Q: What does ML-r²SCAN give for melt-quenched amorphous SnO₂-WO₃-Y₂O₃-Ga₂O₃ (32.1 mol% WO₃, 10.7 mol% Y₂O₃ and 8.3 mol% Ga₂O₃, balance SnO₂) (remark: a learned potential made the glass)?
A: The static k value is 13.9.

Q: What does ML-r²SCAN give for melt-quenched amorphous In₀.₄₅Zn₀.₄₃Sn₀.₁₂O₁.₃₄₅ (remark: a learned potential made the glass)?
A: The static k value is 15.0.